Rough figures, taken from calculations and perturbed at random.

Result for the La–vacancy complex (LaAl–VO) in alpha-alumina (No. 167), approximate HSE06 hybrid DFT level, transition level below conduction band (+2/+1): about 3.77 eV.
The predicted binding energy (positive if they attract) (between neutral defects) for Ge on Si's site next to O on N's site in β-Si3N4 (P63/m) (remark: the host may rearrange around O_N(0)), using approximate HSE06 hybrid DFT, is 0.91 eV.
Note on SrSnO3/PbTiO3 on SrSnO3(001): hole barrier from the first layer into the second with approximate dielectric-dependent hybrid + SOC is about -1.91 eV.
The approximate r2SCAN+rVV10 with HSE06 band edges number for the electron barrier from the lower sheet into the upper of a bilayer with MoS2 on top of GaSe is -0.60 eV.
In approximate r2SCAN meta-GGA, the transition level above valence band (-1/-2) associated with the Ge–Zr complex (GeY–ZrY) in cubic yttrium oxide (No. 206) is about 4.13 eV.
The approximate r2SCAN meta-GGA lowest energy found relative to the nearest pair (charge +2, 4.47 Å apart) for the Ge–Sn complex (GeGa–SnGa) in monoclinic gallium oxide is -0.17 eV.
Approximate HSE06 hybrid DFT predicts the binding energy (positive if they attract) (between neutral defects) for the Al–H complex (Al_{Mg}–H_{i}) in rock-salt magnesium oxide to be about 3.2 eV.
Q: What is the approximate HSE06 hybrid DFT migration barrier (along [0 1 0]) for interstitial C (C_{i}) diffusion in monoclinic gallium oxide (No. 12, β-phase, net charge +4)? A: about 1.5 eV.
Going by approximate HSE06 + SOC, the hole barrier from the first layer into the second for GaAs/Al0.9375Ga0.0625P on GaAs(001) should be about 0.66 eV.
With approximate r2SCAN meta-GGA, the binding energy (positive if they attract) (Si_Al(-1) + Zr_Al(-1) → Si_Al–Zr_Al(-2)) for the Si–Zr complex (SiAl–ZrAl) in alpha-alumina (No. 167) is 1.6 eV.
Evaluating the binding energy (positive if they attract) (between neutral defects) for the C–F complex (CO–FO) in monoclinic hafnium oxide with approximate HSE06 hybrid DFT gives about 3.6 eV.
Using approximate HSE06 hybrid DFT, we find that the binding energy (positive if they attract) (between neutral defects) for the C–Li complex (C_{N}–Li_{i}) in hexagonal gallium nitride is 3.81 eV.
